Predictions of a model fitted to DFT for materials that may not exist (not calculations):

Calculations on amorphous Zr61Ti24Zn8W7 with ML-r2SCAN meta-GGA (remark: a learned potential made the glass) yield a formation energy of 0.11 eV/atom.